Estimates, from a fitted model

Columns: ML-estimated heat of formation [eV/at.]; ML-estimated average volume per atom [Å³]; ML-estimated rigidity [gigapascals]
In12MgO19 = -2.0 12.9 61
FeIn3 = -0.02 21 47
I3NbO = -1.1 32 11
Li4HgCl6 = -1.7 20 11
CaO5SiTe = -2.5 13.4 41
LaEu3Te6 = -1.7 33 21
Ba2O7Sb2 = -2.4 14.7 71
CdPd3 = -0.29 15.7 43
NaAs3 = -0.19 26 10
Cl3Pd = -0.55 23 9
Dy3P3H4C8S22 = -0.42 21 9
Dy5Se7 = -2.1 25 34
Ag3HS2 = -0.10 17.7 10
Lu2S7Sn2 = -1.3 22 31
MoSn2 = -0.05 20 66
In3AsO3 = -1.4 17.4 34